Surrogate-model predictions for possibly hypothetical materials:

According to ML-DFT-r2SCAN, MgCoB$_{14}$ (C2) has a predicted least direct gap of 0.56 eV.
At the ML-r2SCAN+U level, barium nickel vanadate (R$\bar{3}$) (at 300 K) shows a heat capacity weighted anharmonic linewidth percent of frequency of 2.04.
At the ML-DFT-r2SCAN level, CuHf$_{6}$N$_{4}$ (R$\bar{3}$m) shows a largest atomic moment of 0.078 μB.
According to ML-DFT-r2SCAN, Zr$_{4}$RhIr$_{2}$ (R$\bar{3}$m) has a cohesive energy with spin-orbit coupling of 6.60 eV/atom.
At the ML-r2SCAN+U level, AgCoNiF$_{6}$ (P312) shows a longitudinal sound speed of 4.35 km/s.
At the ML-DFT-r2SCAN level, Ca$_{2}$Pt$_{2}$GeAs (P6$_{3}$/mmc) shows an interband ε2 (0.75 eV) of 15.1.
At the ML-r2SCAN+rVV10 level, RbKSn2P2 (P-3m1) shows a hole mass (along c) of 0.272 m_e.
At the ML-DFT-r2SCAN level, stannite Cu$_{2}$MnGeSe$_{4}$ (at 300 K) shows a four phonon percent of heat carrying phonons scattering of 15.8.